Estimated by a model fitted to DFT

compound & method & W_sep [J/m^2] \\
\hline
antifluorite Ir2P(111)/fcc Pd(111) interface & ML-estimated r2SCAN+rVV10 & 3.58 \\